# Estimates from a network trained on simulations for possibly hypothetical materials

Crystal	Symmetry	System	Functional	Remark	Result
Bi2H2S	P63/mmc	-	ML-r2SCAN meta-GGA	-	ρ(300 K) 54 μΩ-cm
amorphous Si22S78	-	-	an ML model of a learned potential	-	dens. 1.79 g/cm^3
Cd0.6875Zn0.3125Se/Al0.125In0.875As heterostructure, pseudomorphic on AlAs0.875Sb0.125(001)	-	-	ML-HSE06 + spin-orbit coupling	this method failed a lab check	VBO (Zn0.3125Cd0.6875Se − In0.875Al0.125As) -0.87 eV
ScV4Si3B16	P4/mmm	(104) surface	ML-r2SCAN meta-GGA	-	work function Φ 4.60 eV